Estimates, from a fitted model

ML-estimated volume per atom [Å³]
Li₃PrAs₂ | 18.6
MgB₂F₈ | 12.1
Na₃Re₃S₄I₄ | 28
C8H8Cu2F6Br4Ge | 14.7
Te₂As₂S | 26
Tm₉Pd₁₀Si₁₀ | 17.7
BiWClO₃ | 17.0
Co₅S₄O₁₂Cl₂ (P1̄) | 14.3
Cs3Ho2Co2As5 | 28
KCuBP₂O₈ | 12.6
Cs₃PrBr₆ | 43
Dy₃MnGaS₇ | 21
Cd₃Cu₄Sn₄ | 19.3
MoCo₂ | 12.2
LuTe₅ | 33
Sr3TiNi4 | 24
BaAuTeF | 25
CeC₂O₆ | 13.4
Eu₂Rb₆Rh₅ (I4/mmm) | 37
Rb₃Cu₂Cl₅ | 28
Nd₃W₃O₁₁ | 13.0
Cr₂MgH₄O₂F₈ | 10.2
Ga₃Cl₈ (P3̄m1) | 29
Li0.85Na0.15AlC16Cl12O4F24 | 16.2
KCsCl2 | 35
Na4AlBeSn4O12Cl | 14.6
Zn₀.₇S₀.₅Ga₀.₃P₀.₅ | 19.9
Ba5Na2W3O15 | 14.5
LaCl₃O₉ | 15.0
Ba₆Lu₂Ti₄O₁₇ | 14.7
HfTe₂Br₁₂ | 35
Lu₃IrO (Cmcm) | 18.8